1. MnTaRuGe (F-43m): ML-DFT (r2SCAN) reflectivity for light of wavelength 450 nm 57.7 %
2. cubic LaZn6Cu3B4Pt10 (F-43m): ML-DFT (r2SCAN) reflectivity for light of wavelength 450 nm 50.9 %
3. Ba2AlS4 (P21/m): ML-r²SCAN+rVV10 reflectivity for light of wavelength 450 nm 12.9 %
4. orthorhombic Pt7SnTi2Sc2 (Ibam): ML-DFT (r2SCAN) reflectivity for light of wavelength 450 nm 50.2 %
5. hexagonal Mg4PdAu5 (P63mc): ML-DFT (r2SCAN) reflectivity for light of wavelength 450 nm 68.4 %
6. hexagonal Ni2TaCaAs2 (P63/mmc): ML-DFT (r2SCAN) reflectivity for light of wavelength 450 nm 42.0 %
7. tetragonal In5Sc4Nb (P4/mmm): ML-DFT (r2SCAN) reflectivity for light of wavelength 450 nm 48.1 %
8. Ti2Rh5InAs2 (P4/mbm): ML-DFT (r2SCAN) reflectivity for light of wavelength 450 nm 51.2 %
9. Pd2Al13 (I4/m): ML-DFT (r2SCAN) reflectivity for light of wavelength 450 nm 78.0 %
10. tetragonal LaMg5Ga10TePd4 (I4/mmm): ML-DFT (r2SCAN) reflectivity for light of wavelength 450 nm 61.5 %
11. tetragonal Pt2CoCu (P4/mmm): ML-DFT (r2SCAN) reflectivity for light of wavelength 450 nm 62.0 %
12. rhombohedral Zn2CuPd4La (R-3m): ML-DFT (r2SCAN) reflectivity for light of wavelength 450 nm 51.0 %